Machine-learning estimates, not calculations

Task: estimate the estimated HSE06 result for Na on Al's site next to Sn on Al's site in α-Al2O3.
Answer: binding energy (positive if they attract) (Na_Al(-2) + Sn_Al(+1) → Na_Al–Sn_Al(-1)) 1.12 eV